Estimates, from a fitted model

For each compound: ML-estimated formation energy [eV/atom]; ML-estimated highest zone-centre phonon frequency [THz]; ML-estimated average atomic volume [Å³]
potassium hafnium oxide (K₂HfO₃) | -2.83 20.3 17.56
DyGaSeI₃Br₇ | -0.94 9.31 36.2
GaHS₂ | -0.68 51.6 18.84
EuCd intermetallic | -0.40 2.71 30.5
zirconium titanium oxide (Zr₀.₉₃Ti₀.₀₇O₂) | -3.74 22.7 11.40
copper nickel cobalt sulfide (Cu₀.₉₂Ni₁.₂₄₂Co₀.₈₂₈S₄) | -0.45 11.6 15.64
cesium lithium erbium chloride (Cs₂LiErCl₆) (#225) | -2.49 8.49 28.6
Mn2O | -1.16 14.3 11.64
Hg₆Li₉Lu₅ intermetallic | -0.38 9.03 20.2
DySbBr₆ | -1.35 6.45 34.2
Ce2BaO3 (Immm) | -3.17 10.5 18.01
HfRu₃ intermetallic | -0.34 6.14 15.10
Sb₃Ni₅ | -0.28 8.00 15.17
Na₂TeBr₆ | -1.02 6.38 32.0
CuAs₀.₉₆V₀.₀₄O₅.₅H₄ | -1.14 85.1 9.73
F₆K₂Zn | -2.33 14.8 14.64